These calculated values have been blurred a little, so none is exact.

Within approximate HSE06 hybrid DFT, the metastable transition level below conduction band (+5/+4) for N_{O}-H_{i} in anatase (TiO2) comes to about 1.39 eV.
If you need the metastable transition level below conduction band (+2/+1) for C on O's site next to F on O's site in beta-Ga2O3 (C2/m), approximate HSE06 hybrid DFT gives about 2.34 eV.
We report the approximate HSE06 hybrid DFT metastable transition level below conduction band (0/-1) for F on O's site next to a vacancy of O in hexagonal La2O3 (P-3m1) as about 0.4 eV.
Note on Be on In's site next to Cd on In's site in zinc-blende InP (F-43m): metastable transition level below conduction band (-1/-2) with approximate HSE06 hybrid DFT is about 1.2 eV.
This section concerns C_{O}-Y_{Hf} in ferroelectric orthorhombic HfO2, whose metastable transition level below conduction band (+2/+1) in approximate HSE06 hybrid DFT is about 3.52 eV.
In the approximate HSE06 hybrid DFT description of C_{O}-F_{O} in orthorhombic HfO2 (Pca2_1) (remark: the host may rearrange around C_O–F_O(+5); C_O–F_O(+5) may not be converged), the metastable transition level below conduction band (+6/+5) is 4.39 eV.
Within the approximate HSE06 hybrid DFT approximation, the metastable transition level below conduction band (-1/-2) for O_{N}-H_{i} in orthorhombic Si2N2O (Cmc2_1) (remark: the host may rearrange around O_N–H_i(-2)) takes the value about 1.8 eV.
Estimated metastable transition level below conduction band (+1/0) for Ge on La's site next to interstitial H in hexagonal La2O3 (P-3m1) (remark: the host may rearrange around Ge_La–H_i(0)) (approximate HSE06 hybrid DFT): about 2.86 eV.
The entry for Sn on Ga's site next to interstitial H in InGaZnO4 (P2/m, an ordered alloy) records the approximate HSE06 hybrid DFT metastable transition level below conduction band (+1/0) as about 0.3 eV.
For reference, the approximate HSE06 hybrid DFT metastable transition level below conduction band (-2/-3) for As_{Si}-Mg_{Si} in α-quartz SiO2 (P3_221) (remark: As_Si–Mg_Si(-3) has rearranged away from the named sites; the host may rearrange around As_Si–Mg_Si(-3); As_Si–Mg_Si(-3) may not be converged) is 0.95 eV.
Question: For N_{O} in hafnon (HfSiO4), what is the metastable transition level below conduction band (+4/+3) in approximate HSE06 hybrid DFT? Answer: about 6.10 eV.
